Approximate values from a learned model for possibly hypothetical materials (not simulated directly).

* tetragonal ordered BaGaSn0.5Ge0.5F (space group P4/mmm): ML-r2SCAN meta-GGA (remark: without LO-TO splitting) highest-frequency Γ mode without LO–TO splitting 259 cm-1
* hexagonal CaLaPt2P2 (space group P63/mmc): ML-r2SCAN meta-GGA predicted E_gap 0.0 eV
* trigonal CaLa2C (space group P-3m1): ML-DFT (PBEsol) enthalpy of formation -0.1 eV atom⁻¹
* PuMnC2 (space group Pnma), (001) surface: ML-r2SCAN meta-GGA specific surface energy 1.8 J m⁻²
* cubic Ti3NbN4 (space group Pm-3m): ML-r2SCAN meta-GGA intrinsic resistivity at 300 K 23 μΩ cm
* amorphous Ca81B19 oxynitride with 82% N: ML-r²SCAN+rVV10 (remark: a learned potential made the glass) formation energy E_f -1.4 eV atom⁻¹
* cubic ZrMnRu2 (space group Fm-3m): ML-r2SCAN meta-GGA bulk elastic modulus 192 GPa
* rhombohedral Tl2PbMgO6 (space group R3): ML-HSE06 hybrid DFT predicted E_gap 1.2 eV